Surrogate-model predictions (not calculations)

Calculations on Ta2Ni(211) [I4/mcm]/BaZrO3(100) [Pm-3m] with ML-r²SCAN+rVV10 with HSE06 band edges (remark: this method failed a lab check) yield a barrier height Φ_Bn of 0.9 eV.
With ML-DFT-r2SCAN, we obtain for N5NpSr4 in P2 an estimated E_gap of 0.9 eV.
With ML-r²SCAN and r²SCAN+rVV10, we obtain for AsFS in P21/m an ε_∞ of 4.4.
Calculations on GeMnO6Te in P312 with ML-r²SCAN+U and HSE06 yield a static k value of 11.
With ML-r²SCAN with HSE06 band edges, we obtain for C_P in GeMg2P4Si in I-4 (remark: further charges may be stable) an acceptor ionization energy (0/1-) of 0.3 eV.
Calculations on Mg on Ga's site in CuGa2AsS2 in I-4m2 with ML-DFT-HSE06 (remark: further charges may be stable) yield an acceptor ionization energy (0/1-) of 0.1 eV.
With ML-r²SCAN+rVV10, we obtain for a-Al30.3Ti8.1O61.6 (remark: a learned potential made the glass) a mass density of 3.4 g/cm3.
With ML-DFT-r2SCAN, we obtain for Au6PdY2Zn13 in R-3m a formation energy per atom of -0.4 eV/atom.
With ML-DFT-r2SCAN, we obtain for B4CuLi2O10Pb2 in C2/c an ε_∞ of 3.6.
Calculations on a-HfO2 with a crystalline Pt3Hf metal gate, with 7 O/nm² at the interface with ML-DFT-r2SCAN (remark: a learned potential made the glass) yield an unrelaxed interfacial separation energy per unit area of 4.0 J/m².
Calculations on a-Si18.8Al13.1Ge3.6O64.5 with ML-r²SCAN+rVV10 (remark: a learned potential made the glass) yield an E-modulus of 78 GPa.
With ML-r²SCAN+rVV10, we obtain for the TiSe2/1L-PbI2 contact an unrelaxed separation energy per unit area of 0.2 J/m².
Calculations on KSrBO3 in P63/mmc with ML-r²SCANh (remark: without LO-TO splitting) yield a highest optical phonon frequency at Γ of 1313 cm⁻¹.
With ML-DFT-r2SCAN, we obtain for GaSbZr2 in P4/mmm a bulk elastic modulus of 105 GPa.
Calculations on Cu4LaSi4Sr7 in P-6m2 with ML-DFT-r2SCAN yield a formation energy per atom of -0.3 eV/atom.
With ML-r²SCAN+rVV10, we obtain for Sr4Se3S in R-3m an estimated E_gap of 2.6 eV.
Calculations on BBi3Ge5O18Te in P1 with ML-DFT-r2SCAN yield a static k value of 15.
Calculations on the interface of In0.125Al0.1875Ga0.6875As with HgMgS (Hg content 12.5%) on GaAs(001) with ML-HSE06+SOC (remark: this method failed a lab check) yield a VBO (In0.125Al0.1875Ga0.6875As − Hg0.125Mg0.875S) of 2.0 eV.
With ML-DFT-r2SCAN, we obtain for Zr2TiPd4Sb4 in I-42m a m_h* of 0.7 m_0.
Calculations on a (001)-oriented Ba4CaMoO12Sn2 surface in Pm with ML-DFT-r2SCAN yield an IP of 4.3 eV.
With ML-r²SCAN+U, we obtain for CaMnMo2O8 in R-3 an average electron effective mass of 7 m_0.
Calculations on migration of the O vacancy in Ga3O6Sc in Ia-3 (ion charge: -2, path: the easiest) with ML-HSE06 on a learned potential's paths yield a migration barrier of 0.9 eV.
With ML-DFT-r2SCAN, we obtain for BiGeISe2 in R3m (remark: without LO-TO splitting) a highest optical phonon frequency at Γ of 195 cm⁻¹.
Calculations on Ga and Ag on each other's sites in AgTi6Ga5 in Cmmm (charge: 0) with ML-DFT-r2SCAN yield an antisite pair formation energy (nearby sites) of 0.0 eV.
With ML-r²SCAN with HSE06 band edges, we obtain for P on N's site in Si8Sn3Ge6C4N12 in P1 (remark: further charges may be stable) a transition level ε(1+/0) measured from the VBM of 0.0 eV.
With ML-DFT-HSE06, we obtain for Bi2Li2RbSbSe3Te3 in C2/m an estimated E_gap of 1.4 eV.
With an ML model of the study of adsorption in HSE06+D4 (starting from r²SCAN's structures), we obtain for a (010)-oriented B15Co21GdU7 surface in Cmm2 a hydrogen adsorption energy E_ads at the HSE06-D4 level of -1.0 eV.
With ML-DFT-r2SCAN, we obtain for a (0001)-oriented O3ZnZr surface in R-3 an IP of 6.8 eV.
Calculations on interstitial Ni in ZnTe in P6422 with an ML model of the study of a defect (r²SCAN+rVV10, against HSE06's band edges) (remark: further charges may be stable) yield a ΔH_f of the defect at E_F = E_VBM + E_g/2 in its most favorable growth limit of 1.2 eV.
With ML-DFT-r2SCAN, we obtain for Cl3La5O10Se2 in C2/m (temperature: 300) an isotopically pure average lattice thermal conductivity at 300 K (r2SCAN, BTE) of 1.1 W m-1 K-1.
Calculations on a-Zr17Ti6.3Si5.7Hf4.3O66.7 with ML-DFT-r2SCAN (remark: a learned potential made the glass) yield a low-frequency dielectric constant of 19.
With ML-DFT-r2SCAN, we obtain for Ac2Ca6Ga4O15 in Cc a m_h* of 6 m_0.